crystal, symmetry, case, theory, remark, result
Nb4FeMnO12, P21, Mn-on-Fe antisite (MnFe), ML-r2SCAN with HSE06 band edges, further charges may be stable, trap level E_t − E_v (+/0) 1.4 eV
LiRb3F4, C2/m, -, ML-r2SCAN+rVV10, -, estimated electronic band gap 6.7 eV
Au2Pd3Ag21Al9, Pmm2, -, ML-r2SCAN, -, bulk modulus B_0 117 GPa
Al4RuSc2B2, Cmmm, -, ML-PBEsol, -, room-temperature resistivity 30 μΩ-cm
"P31c Si3N4(10-10) on Pm-3m SrZrO3(110), fit 2", -, -, ML-r2SCAN+rVV10 with HSE06 band edges, -, VBO (Si3N4 relative to SrZrO3) 1.6 eV
monolayer PtTe2 on Pt(110), -, -, ML-r2SCAN+rVV10 with HSE06 band edges, this method failed a lab check, n-type SBH 1.0 eV
Ag5BiS5, C2/m, -, ML-rev-vdW-DF2, -, estimated electronic band gap 0.0 eV
junction between β-Ga1.25Al0.75O3 and β-Ga0.5Al1.5O3 on β-Ga2O3(010), -, -, an ML model of a dielectric-dependent hybrid with spin–orbit coupling, this method failed a lab check, CBO (β-Al1.5Ga0.5O3 relative to β-Al0.75Ga1.25O3) 0.7 eV
BiTa(P2O7)2, P21/c, (010) surface, ML-r2SCAN, -, ionization potential 8.5 eV
Al7CoN8, Cm, N-on-Co antisite (NCo), ML-HSE06, further charges may be stable, trap level E_t − E_v (+/0) 1.3 eV
PaCr2SrO8, I-4m2, -, ML-r2SCAN+U, -, shear modulus 40 GPa
"S-Sb-Te glass (25 at.% Sb and 19 at.% Te, balance S)", -, -, an ML model of a learned potential, -, dens. 4.3 g/cm³
Ga2AsSb channel with an amorphous Tl0.9La0.1O1.5 dielectric, -, -, ML-r2SCAN with hybrid band edges, a learned potential made the glass; this method failed a lab check, electron tunneling barrier 0.5 eV
Tl2BaSnO4, I-42m, -, ML-r2SCAN+rVV10, -, conduction-band effective mass 0.5 m0
"Se-Ge-Te glass (22 at.% Ge and 19 at.% Te, balance Se)", -, -, ML-r2SCAN with HSE06's shift, a learned potential made the glass; this method failed a lab check, estimated Tauc optical gap 1.3 eV
"Se-Ge-S-Si glass (28 at.% Ge, 11 at.% S and 10 at.% Si, balance Se)", -, -, ML-HSE06, a learned potential made the glass, estimated band gap excluding tail states 2.3 eV
SnHfO4, Cm, "Hf vacancy (VHf), in the growth that favours it most", ML-r2SCAN with HSE06 band edges, further charges may be stable, midgap formation energy 6.4 eV
Ba3AgTeF5, P4/nmm, -, ML-HSE06, -, estimated electronic band gap 2.7 eV
Mo2Fe5C7, Cmmm, -, ML-r2SCAN, -, plasma frequency 2.6 eV
Fm-3m NiO(100) on I-42d AgAlSe2(101), -, -, ML-r2SCAN+rVV10, this method failed a lab check, W_sep 0.8 J/m2
Mo(100) on a WSe2(0001) substrate, -, -, ML-r2SCAN+rVV10, this method failed a lab check, W_sep 1.4 J/m2
"S-Ga-Te glass (31 at.% Ga and 8 at.% Te, balance S)", -, -, ML-r2SCAN with HSE06's shift, a learned potential made the glass; this method failed a lab check, estimated Tauc optical gap 1.7 eV
InTlLi2S4(001) surface, I-4, -, ML-r2SCAN, -, ionization potential 6.0 eV
SnLi2BaSe4(001) surface, I222, from the bulk band edges, ML-HSE06, -, ionization potential 5.4 eV